ML-DFT-HSE06 gives scandium-site zirconium in ReO3-type ScF₃ (remark: further charges may be stable) a transition level above valence band (+1/0) of 7.61 eV.
ML-r2SCAN with HSE06 band edges predicts that Ti on Al's site in Ba3Al2F12 (Pnnm) (remark: further charges may be stable) has a transition level above valence band (+1/0) of 4.56 eV.